ML estimates for real and hypothetical materials:

1. PdSe2(001) [Pbca]/Rh(100) [Fm-3m] junction, lattice match 2: ML-r2SCAN+rVV10 (remark: this method failed a lab check) work of separation 2.29 J/m²
2. monolayer MoS2 on PdTe2: ML-r2SCAN+rVV10 with HSE06 band edges (remark: this method failed a lab check) electron barrier 0.65 eV
3. Tc3Fe6Al40Nb15Er2 (Pmma): ML-DFT (r2SCAN) shear modulus 102 GPa
4. Rb2S(110) [Fm-3m]/Cu3NbS4(110) [P-43m] junction: ML-r2SCAN+rVV10 with HSE06 band edges valence offset (film less substrate) 0.37 eV